Machine-learning estimates for materials that may not exist (not simulated directly)

ML-DFT-r2SCAN gives YLuTi2Ga2 [#194] an E_form of -0.45 eV/atom.
ML-DFT-r2SCAN predicts that bromine in platinum at 400 K has a ΔG_seg at grain boundaries of -1.08 eV.
ML-r²SCAN+rVV10 with HSE06 band edges gives a β-BeO2H2 (001)/cubic ZrO2 (111) stack a VBO (film relative to the substrate) of -1.10 eV.
ML-DFT-r2SCAN predicts that the (013) face of TKP (K3PO4) [#62] (from the bulk band edges) has an ionization potential (IP) of 4.39 eV.
ML-DFT-r2SCAN gives Sc2AuSi [#31] a room-temperature resistivity of 71 μΩ·cm.
ML-r²SCAN+rVV10 gives Ti6NbGa(010) [#38] an electron work function of 4.29 eV.
ML-DFT-r2SCAN gives ScPtRu [#74] a G of 81 GPa.
ML-r²SCAN with HSE06's shift predicts that Se56Sb32Te12 glass (remark: a learned potential made the glass; this method failed a lab check) has a predicted Tauc gap of 1.07 eV.
ML-DFT-HSE06 predicts that CaSn2Ge(SO4)6 [#188] has a predicted band gap of 4.28 eV.
ML-DFT-r2SCAN gives KCa2BiSe [#194] an optical dielectric constant calculated with r2SCAN of 6.18.
ML-r²SCAN+rVV10 predicts that 2L-CrAg2Se4 (remark: this method failed a lab check) has a work of separation of 0.347 J/m2.
ML-r²SCAN+rVV10 gives ordered CsAs0.25P0.75(104) [#121] a surface energy per unit area of 0.25 J/m2.
ML-DFT-r2SCAN predicts that the (121) surface of Li2MgSnSe4 [Pnma] has an ionization potential (IP) of 5.95 eV.
ML-HSE06 with spin–orbit coupling predicts that InxAl1−xAs (x = 0.5625)/AlxGa1−xAs (x = 0.875) on a (001) InP substrate (remark: this method failed a lab check) has a CBO (second layer relative to the first layer) of 0.22 eV.
ML-DFT-r2SCAN predicts that a RuO2 contact to c-BN (110) has an energy per unit interface area of -0.63 J/m2.
ML-r²SCAN+rVV10 with HSE06 band edges predicts that a F interstitial (F_{i}) in zirconium disulphide (ZrS2) [#166] (in the growth regime where the defect forms most readily) (remark: further charges may be stable) has a formation energy ΔEf with the Fermi level at the center of the bandgap of 1.49 eV.
ML-DFT-r2SCAN predicts that Sc6WO12 [#148] has an average linear thermal expansivity at room temperature of 7.2 ppm/°C.
ML-r²SCAN+U gives AgCuFeCrO4 [#10] a predicted band gap of 1.18 eV.
ML-r²SCAN on a learned potential's paths gives C vacancy hopping in In2Zr2C3 [#12] (path: the easiest) an Em of 2.43 eV.
ML-r²SCAN with HSE06 band edges predicts that an Ir dopant on a Mo site (IrMo) in Sr3MoO6 [#148] (remark: further charges may be stable) has an ε(+/0) − Ev of 1.09 eV.
ML-DFT-r2SCAN gives PtAu2 [#71] a G of 34.1 GPa.
ML-r²SCAN+rVV10 predicts that SiO2-La2O3-MgO glass (molar ratio 72.3:20.5:7.2) (remark: a learned potential made the glass) has a Young's modulus of 75 GPa.
ML-DFT-r2SCAN predicts that a HfN contact to 3C-SiC (100) has an energy per unit interface area of 0.91 J/m2.
an ML model of a learned potential predicts that Se58S29Ge8Si5 glass has a mass density (ρ) of 3.28 g cm⁻³.
ML-r²SCAN+rVV10 predicts that Nb (110) on top of MgCO3 (10−14) (remark: this method failed a lab check) has a work of separation of 0.79 J/m2.
ML-DFT-r2SCAN gives caesium perchlorate (CsClO4) [#62] a G of 6.2 GPa.
ML-DFT-r2SCAN gives La2PCN4 [#129] an intraband plasma energy at the r2SCAN level of 3.01 eV.
ML-DFT-r2SCAN predicts that amorphous SiO2/HfO2 with an oxide layer of 75% Li and 25% Ra (remark: a learned potential made the glass; this method failed a lab check; the HfO2 is largely crystalline) has a threshold voltage shift of -1.036 V.
ML-DFT-r2SCAN gives MnPtAu6 [#12] a G of 30.5 GPa.
ML-DFT-r2SCAN gives CuAg2F8 [#124] a bulk modulus B of 41.9 GPa.
ML-DFT-r2SCAN gives MnCo5Ni4(310) [#12] an electron work function of 4.83 eV.
ML-r²SCAN+rVV10 with HSE06 band edges predicts that a cubic VFeSb (100)/tetragonal SmSF (001) stack (remark: 4f levels left out) has a VBO (film relative to the substrate) of 1.56 eV.